WSi$_2$(101) (I4/mmm)/Th$_3$N$_4$(0001) (R-3m) interface; ML-r2SCAN+rVV10 with HSE06 band edges (remark: this method failed a lab check); Schottky barrier height for electrons: 0.77 eV
Sn(110) (I4$_1$/amd)/CaCd$_2$As$_2$(0001) (P-3m1) interface; ML-r2SCAN+rVV10 with HSE06 band edges (remark: this method failed a lab check); Schottky barrier height for electrons: 0.78 eV
Ga(111) (Cmce)/Li$_2$O(111) (Fm-3m) interface; ML-r2SCAN+rVV10 with HSE06 band edges (remark: this method failed a lab check); Schottky barrier height for electrons: 3.55 eV
Pt$_2$B(0001) (P6$_3$/mmc)/SiB$_3$(010) (Imma) interface; ML-r2SCAN+rVV10 with HSE06 band edges (remark: this method failed a lab check); Schottky barrier height for electrons: 1.04 eV
P6/mmm NdGa2(10-11) on R-3 CaPdF6(01-12); ML-r2SCAN+rVV10 with HSE06 band edges (remark: this method failed a lab check; 4f levels left out); Schottky barrier height for electrons: 0.82 eV
Ta$_2$N(0001) (P-31m)/TeO$_3$(0001) (R-3c) interface; ML-r2SCAN+rVV10 with HSE06 band edges (remark: this method failed a lab check); Schottky barrier height for electrons: -0.17 eV
PtIn$_2$(111) (Fm-3m)/AlN(10-10) (P6$_3$mc) interface, lattice match 2; ML-r2SCAN+rVV10 with HSE06 band edges (remark: this method failed a lab check); Schottky barrier height for electrons: 3.10 eV
Al(110) (Fm-3m)/As(010) (Cmce) interface; ML-r2SCAN+rVV10 with HSE06 band edges (remark: this method failed a lab check); Schottky barrier height for electrons: 0.40 eV